Within ML-r2SCAN+rVV10, the (110) facet of BiMg<sub>2</sub>Se<sub>3</sub>F [Pc, #7] is found to have an ionization potential (IP) of 5.7 eV.
Within ML-r2SCAN, the (02-21) facet of Sr<sub>3</sub>Mg<sub>8</sub>V(AsO<sub>4</sub>)<sub>8</sub> [P-3, #147] is found to have an ionization potential (IP) of 3.9 eV.
Within ML-r2SCAN, the (110) surface plane of Tl2HgSnTe4 [I-42m] is found to have an ionization potential (IP) of 4.6 eV.
The (101) facet of VO(NO<sub>4</sub>) [Pnma, #62] was studied in ML-r2SCAN, where its ionization potential (IP) equals 8.1 eV.
Within ML-r2SCAN, the (10-2) surface of CaAlAsO5 [P21/c] is found to have an ionization potential (IP) of 6.8 eV.
The (100) facet of MgSc<sub>16</sub>Ge<sub>7</sub>Se<sub>32</sub> [P-43m, #215] was studied in ML-r2SCAN, where its ionization potential (IP) equals 4.8 eV.
The (10-1) facet of C<sub>15</sub>H<sub>16</sub>O<sub>2</sub> [P2<sub>1</sub>, #4] was studied in ML-r2SCAN+rVV10, where its ionization potential (IP) equals 5.2 eV.
The (001) facet of LaPuN<sub>3</sub> [P-1, #2] was studied in ML-r2SCAN+rVV10, where its ionization potential (IP) equals 3.0 eV.
The (001) facet of ordered GaI<sub>1.5</sub>Cl<sub>1.5</sub> [C2, #5] was studied in ML-r2SCAN, where its ionization potential (IP) equals 7.0 eV.
The (11-20) facet of Tl<sub>4</sub>Zr<sub>3</sub>Se<sub>8</sub> [R-3m, #166] was studied in ML-r2SCAN, where its ionization potential (IP) equals 4.8 eV.
The (010) facet of SrLuCuSeS<sub>2</sub> [P-1, #2] was studied in ML-r2SCAN, where its ionization potential (IP) equals 3.1 eV.
Within ML-r2SCAN, the (100) facet of KSb [P2<sub>1</sub>/c, #14] is found to have an ionization potential (IP) of 2.8 eV.